# Machine-learning estimates for known or invented materials

MnSnS2 in R3m by ML-r²SCAN+rVV10 → mean electron effective mass 0.55 electron masses
C15H11Cl2NOS in C2, monoclinic by ML-r²SCAN+rVV10 → mean electron effective mass 6.3 electron masses